Q: What does ML-r2SCAN+rVV10 give for a-B<sub>26</sub>Si<sub>12.8</sub>O<sub>54.5</sub>N<sub>6.7</sub> (remark: a learned potential made the glass)?
A: The density is 2.0 g/cm³.

Task: estimate the ML-r2SCAN+rVV10 result for amorphous Al55Ba23Mg22 oxide (remark: a learned potential made the glass).
Answer: density 3.7 g/cm³

Q: What does ML-r2SCAN+rVV10 give for a-Si<sub>34.2</sub>Al<sub>4.2</sub>O<sub>35.1</sub>N<sub>26.5</sub> (remark: a learned potential made the glass)?
A: The density is 2.7 g/cm³.

Q: What does ML-r2SCAN+rVV10 give for a-Ca<sub>22</sub>Hf<sub>18.7</sub>O<sub>59.3</sub> (remark: a learned potential made the glass)?
A: The density is 6.1 g/cm³.

Q: What does ML-r2SCAN+rVV10 give for a-La<sub>19.5</sub>Ta<sub>14.7</sub>O<sub>65.9</sub> (remark: a learned potential made the glass)?
A: The density is 7.1 g/cm³.

Q: What does ML-r2SCAN meta-GGA give for amorphous iron-niobium-gallium-boron alloy (51 at.% Fe, 19 at.% Nb, 8 at.% Ga and 22 at.% B) (remark: a learned potential made the glass)?
A: The density is 7.6 g/cm³.

Task: estimate the ML-r2SCAN+rVV10 result for amorphous indium-gallium-antimony-selenium (33 at.% In, 20 at.% Ga, 24 at.% Sb and 23 at.% Se) (remark: a learned potential made the glass).
Answer: density 5.9 g/cm³

Q: What does ML-r2SCAN+rVV10 give for a-Zr<sub>14.6</sub>Ti<sub>10.5</sub>Hf<sub>5.4</sub>La<sub>3.4</sub>O<sub>66.1</sub> (remark: a learned potential made the glass)?
A: The density is 5.8 g/cm³.

Q: What does ML-r2SCAN+rVV10 give for a-Bi<sub>33</sub>Sr<sub>8.8</sub>O<sub>58.2</sub> (remark: a learned potential made the glass)?
A: The density is 7.5 g/cm³.

Task: estimate the ML-r2SCAN+rVV10 result for amorphous silver-gallium-tellurium (41 at.% Ag, 25 at.% Ga and 34 at.% Te) (remark: a learned potential made the glass).
Answer: density 7.0 g/cm³

Task: estimate the ML-r2SCAN+rVV10 result for amorphous As28K20Se44S8 (remark: a learned potential made the glass).
Answer: density 4.1 g/cm³

Q: What does ML-r2SCAN meta-GGA give for amorphous platinum-silicon-boron-carbon (52 at.% Pt, 33 at.% Si, 10 at.% B and 5 at.% C) (remark: a learned potential made the glass)?
A: The density is 11.4 g/cm³.

Q: What does ML-r2SCAN+rVV10 give for a-Al<sub>21.9</sub>Si<sub>15.8</sub>O<sub>57.9</sub>N<sub>4.4</sub> (remark: a learned potential made the glass)?
A: The density is 2.8 g/cm³.

Q: What does ML-r2SCAN+rVV10 give for a-Hf<sub>23.3</sub>Y<sub>8.2</sub>Ta<sub>2.7</sub>O<sub>65.8</sub> (remark: a learned potential made the glass)?
A: The density is 8.4 g/cm³.

Task: estimate the ML-r2SCAN meta-GGA result for amorphous iron-gallium-boron alloy (47 at.% Fe, 42 at.% Ga and 11 at.% B) (remark: a learned potential made the glass).
Answer: density 7.4 g/cm³

Task: estimate the ML-r2SCAN+rVV10 result for amorphous arsenic-antimony-tellurium-selenium (26 at.% As, 32 at.% Sb, 21 at.% Te and 21 at.% Se) (remark: a learned potential made the glass).
Answer: density 5.5 g/cm³